These calculated values have been blurred a little, so none is exact

ferroelectric orthorhombic hafnium oxide, N(O)-Sr(Hf) complex
functional: approximate HSE06 hybrid DFT
(1-/0) defect level above the top of the valence band: 2.83 eV

gallium arsenide (GaAs), V(As)-H(i) complex
functional: approximate HSE06 hybrid DFT
remark: v_As–H_i(-2) can rearrange into a lower defect; v_As–H_i can rearrange into a lower defect
(2-/0) defect level above the top of the valence band: 1.11 eV

cubic yttrium oxide, Ca(Y)-Ge(Y) complex
functional: approximate HSE06 hybrid DFT
(1+/2+) defect level above the top of the valence band: 0.56 eV

α-quartz germanium dioxide, Mg(Ge) center
functional: approximate HSE06 hybrid DFT
remark: the host may rearrange around Mg_Ge(0); the host may rearrange around Mg_Ge(+1)
(0/1+) defect level above the top of the valence band: 1.05 eV